Estimates, from a fitted model

# ML-estimated rigidity modulus [GPa]; ML-estimated volume per atom [Å^3]
Au$_{2}$Ta: 68 16.82